Within ML-r2SCAN with HSE06 band edges, the YGa–O-terminated diamond(001) interface (remark: this method failed a lab check) is found to have a barrier height ΦBp of 1.62 eV.
Within ML-r2SCAN+rVV10, Pa-3 PdAs2(110) on Fm-3m ZrC(100) is found to have a minimum distance across the interface d_min of 1.93 Å.
Within ML-r²SCAN, the (010) surface of KNi5AsO11 (space group P-1) is found to have an occupied surface-state energy relative to the VBM of 0.141 eV.
CaFeCo2Si2 (space group P63/mmc) was studied in ML-r²SCAN, where its ρ × λ (worst axis) equals 68 ×10⁻¹⁶ Ω m².